Machine-learning estimates (not simulated directly):

We ran ML-r²SCAN on TaTi2Pb4AsO13 in P21, #4 (temperature: 300) and found that its mean lattice thermal conductivity with one isotope of each element at 300 K by the Boltzmann equation in r2SCAN is 1.02 W/(m K).

We ran ML-r2SCAN+rVV10 on In2ZnGeP4 in I-42m, #121 and found that its mean lattice thermal conductivity with one isotope of each element at 300 K by the Boltzmann equation in r2SCAN is 35 W/(m K).

When ZnCrGe2MoO3F8 in P21/m, #11 (T = 300 K) is calculated with ML-r²SCAN, the isotopically pure lattice thermal conductivity is 2.12 W/(m K).

We ran ML-r²SCAN on KAgSeF6 in P312 and found that its mean lattice thermal conductivity with one isotope of each element at 300 K by the Boltzmann equation in r2SCAN is 0.74 W/(m K).

When Y11Al3Te11Se10 in C2/m (at 300 K) is calculated with ML-r2SCAN+rVV10, the isotopically pure lattice thermal conductivity is 1.49 W/(m K).

We ran ML-r2SCAN+U on FeSO4·B2O in C2/c, #15 (T = 300 K) and found that its isotopically pure lattice thermal conductivity is 3.08 W/(m K).

We ran ML-r²SCAN on ScZn2AsO6 in C2/c, #15 (T = 300 K) and found that its isotopically pure lattice thermal conductivity is 8.7 W/(m K).

When MnCuGeO4 in Pnma, #62 (T = 300 K) is calculated with ML-r2SCAN+U, the isotopically pure lattice thermal conductivity is 3.22 W/(m K).

We ran ML-r²SCAN on Al7InAs8 in F-43m, #216 and found that its mean lattice thermal conductivity with one isotope of each element at 300 K by the Boltzmann equation in r2SCAN is 38 W/(m K).

When C5H4CuN3O in Pnma, #62 (T = 300 K) is calculated with ML-r²SCAN, the isotopically pure lattice thermal conductivity is 1.43 W/(m K).

When calcium nitride in R-3c, #167 (temperature: 300) is calculated with ML-r²SCAN, the mean lattice thermal conductivity with one isotope of each element at 300 K by the Boltzmann equation in r2SCAN is 8.0 W/(m K).

We ran ML-r²SCAN on BaGeS2 in Pmc21, #26 (T = 300 K) and found that its isotopically pure lattice thermal conductivity is 2.10 W/(m K).